Approximate values from a learned model (not first-principles results).

Formula & Space group & Case & Theory & Remark & Result \\
\hline
Mn8Al3Cr4In(11-20) surface & P31m, #157 & - & ML-r2SCAN & - & vacuum work function 4.46 eV \\
SrCa2P2 & P-3m1, #164 & - & ML-r2SCAN and r2SCAN+rVV10 & - & static relative permittivity 12.9 \\
BaMg2NpSi4 & C2/m, #12 & - & ML-r2SCAN & - & ΔE_f -0.40 eV/atom \\
Ge3Zn4Al2 & C2/m & - & ML-r2SCAN & - & predicted band-gap energy 0.00 eV \\
Na3AgSe2 & Cmce, #64 & - & ML-r2SCAN & - & ε_elec from r2SCAN 4.46 \\
Tb2MgSe4 & Fd-3m, #227 & Va_Tb, in the growth that favours it most & ML-r2SCAN+rVV10 with HSE06 band edges & further charges may be stable & formation energy (E_F = E_g/2) 2.70 eV \\
Mg2ZnAl(001) surface & Pmmm, #47 & - & ML-r2SCAN & - & vacuum work function 3.86 eV \\
β-(Al0.625Ga0.375)2O3/β-(Al0.375Ga0.625)2O3 heterostructure, coherently strained to (001)-oriented β-In0.25Ga1.75O3 & - & - & an ML model of a dielectric-dependent hybrid + SOC & this method failed a lab check & valence-band edge of the first layer above that of the second layer -0.13 eV \\
orthorhombic SrTa2O6 (100) contacted by cubic Ag (100) & - & - & ML-r2SCAN+rVV10 with HSE06 band edges & this method failed a lab check & electron Schottky barrier 0.37 eV \\
C11H13BrO & P2_1, #4 & - & ML-HSE06 & - & predicted band-gap energy 4.63 eV \\
a-Se-Si-Sb-Ge (30 at.% Si, 16 at.% Sb and 5 at.% Ge, balance Se) & - & - & ML-r2SCAN+rVV10 & a learned potential made the glass & formation energy per atom (E_form) -0.21 eV/atom \\
Fe2Ni2Ge & R-3m & (0001) surface & ML-r2SCAN & - & vacuum work function 4.57 eV \\